ML-r2SCAN gives Mg3Sc5Zn3Sb (P63/mmc) a v_m of 3.42 km s⁻¹.
ML-r2SCAN gives Ir1 Ni4 (I4/m, no. 87) a v_m of 3.29 km s⁻¹.
ML-r2SCAN gives Mn1 Pt1 Rh2 (P4/mmm, no. 123) a v_m of 3.25 km s⁻¹.
ML-r2SCAN predicts that Ir1 Ni3 Si4 (R3, no. 146) has a v_m of 3.43 km s⁻¹.